* In0.1875Ga0.8125As0.8125Sb0.1875/MgS0.625Te0.375 on GaAs(001): ML-HSE06+SOC (remark: this method failed a lab check) VBO (In0.1875Ga0.8125As0.8125Sb0.1875 relative to MgS0.625Te0.375) 1.1 eV
* Al0.875Ga0.125As0.375Sb0.625/In0.125Ga0.875Sb heterojunction, (001) orientation, at the in-plane lattice constant of GaSb: ML-HSE06+SOC (remark: this method failed a lab check) VBO (Al0.875Ga0.125As0.375Sb0.625 relative to In0.125Ga0.875Sb) -0.5 eV
* Al0.6875Ga0.3125As0.3125Sb0.6875/In0.6875Ga0.3125As0.5P0.5 heterojunction, (001) orientation, at the in-plane lattice constant of InP: ML-HSE06+SOC (remark: this method failed a lab check) VBO (Al0.6875Ga0.3125As0.3125Sb0.6875 relative to In0.6875Ga0.3125As0.5P0.5) 0.5 eV
* In0.625Ga0.375As0.5625P0.4375/In0.5Al0.25Ga0.25As0.3125P0.6875 on GaAs(001): ML-HSE06+SOC (remark: this method failed a lab check) VBO (In0.625Ga0.375As0.5625P0.4375 relative to In0.5Al0.25Ga0.25As0.3125P0.6875) 0.4 eV
* Zn0.9375Mg0.0625S0.1875Se0.8125/AlAs0.6875P0.3125 on Ge(110): ML-HSE06+SOC (remark: this method failed a lab check) VBO (Zn0.9375Mg0.0625S0.1875Se0.8125 relative to AlAs0.6875P0.3125) -0.6 eV
* AlP/GaAs0.875P0.125 heterojunction, (001) orientation, at the in-plane lattice constant of GaAs: ML-HSE06+SOC (remark: this method failed a lab check) VBO (AlP relative to GaAs0.875P0.125) -0.9 eV
* AlAs0.5625Sb0.4375/In0.375Ga0.625As heterojunction, (001) orientation, at the in-plane lattice constant of GaAs: ML-HSE06+SOC (remark: this method failed a lab check) VBO (AlAs0.5625Sb0.4375 relative to In0.375Ga0.625As) 0.0 eV
* MgS0.1875Se0.8125/ZnSe0.4375Te0.5625 on InAs0.3125P0.6875(001): ML-HSE06+SOC (remark: this method failed a lab check) VBO (MgS0.1875Se0.8125 relative to ZnSe0.4375Te0.5625) -1.6 eV